Approximate values from a learned model for materials that may not exist (not simulated directly).

When silicon at the phosphorus position in GaP in F-43m is calculated with ML-HSE06 (remark: further charges may be stable), the (0/-) thermodynamic transition level above the valence band edge is 0.21 eV.
When Ni4Sn2Si7 in C2/m is calculated with ML-r2SCAN, the estimated bandgap energy is 0.00 eV.
When thulium at the calcium position in ordered Sr0.5Ca0.5Se in P4/nmm is calculated with ML-HSE06 (remark: further charges may be stable; 4f levels left out), the (+/0) thermodynamic transition level above the valence band edge is 3.00 eV.
We ran an ML model of a learned potential on amorphous Ta66Si34 oxide and found that its mass density is 5.14 g cm⁻³.
We ran ML-r²SCAN+rVV10 on ML arsenene on a Mo (100) electrode and found that its unrelaxed work of adhesion is 4.85 J/m².
When C10H10AuClN2Se2 in C2/c is calculated with ML-r²SCAN+rVV10, the average electron effective mass is 3.0 m_e.
We ran ML-HSE06 on ordered InSb0.5P0.5 in P63/mmc and found that its estimated bandgap energy is 0.00 eV.
When In0.45B0.35Sn0.2O1.6 glass is calculated with ML-r2SCAN (remark: a learned potential made the glass), the static dielectric constant ε0 is 12.0.